- CeZn2Mg2 (space group I4/mmm, tetragonal), (112) surface plane: ML-RPBE RPBE adsorption energy of CH3 0.5 eV
- Tb4FeNi3C3 (space group Ama2, orthorhombic), (100) surface plane: an ML model of the study of adsorption in HSE06 (starting from r2SCAN's structures) E_ads(H) from HSE06 -1.0 eV